ML-DFT-r2SCAN gives amorphous Ni40P33B27 (remark: a learned potential made the glass) a formation energy of -0.09 eV/atom.
ML-r²SCAN+rVV10 predicts that non-crystalline C-Si-Fe-N (36 at.% Si, 11 at.% Fe and 7 at.% N, balance C, 2.850 g/cc) (remark: a learned potential made the glass) has a formation energy of 0.17 eV/atom.
ML-r²SCAN+rVV10 predicts that amorphous In55Sn33Bi12 oxide (remark: a learned potential made the glass) has a formation energy of -1.75 eV/atom.
ML-r²SCAN+rVV10 predicts that amorphous Ni48Ti44Al8 oxide (remark: a learned potential made the glass) has a formation energy of -2.66 eV/atom.
ML-r²SCAN+rVV10 gives amorphous Si85Ge13Mo2 oxide (remark: a learned potential made the glass) a formation energy of -2.80 eV/atom.
ML-DFT-r2SCAN gives amorphous Fe77Ti18Cr5 (remark: a learned potential made the glass) a formation energy of 0.09 eV/atom.
ML-r²SCAN+rVV10 gives non-crystalline lanthanum scandium phosphorus oxide (Sc/(La+Sc+P) = 0.23, P/(La+Sc+P) = 0.08) (remark: a learned potential made the glass) a formation energy of -3.67 eV/atom.
ML-r²SCAN+rVV10 gives non-crystalline zirconium phosphorus aluminum oxide (P/(Zr+P+Al) = 0.41, Al/(Zr+P+Al) = 0.05) (remark: a learned potential made the glass) a formation energy of -3.15 eV/atom.
ML-r²SCAN+rVV10 predicts that non-crystalline tin germanium tungsten oxide (Sn$_{0.84}$Ge$_{0.11}$W$_{0.05}$O$_{2.05}$) (remark: a learned potential made the glass) has a formation energy of -1.74 eV/atom.
ML-r²SCAN+rVV10 gives non-crystalline Al-Y-O (cation ratio Al:Y = 93:7) (remark: a learned potential made the glass) a formation energy of -3.28 eV/atom.
ML-r²SCAN+rVV10 gives amorphous Cr65H35 at 1.901 g/cm³ (remark: a learned potential made the glass) a formation energy of 0.33 eV/atom.
ML-r²SCAN+rVV10 gives non-crystalline potassium magnesium oxide (Mg/(K+Mg) = 0.33) (remark: a learned potential made the glass) a formation energy of -1.99 eV/atom.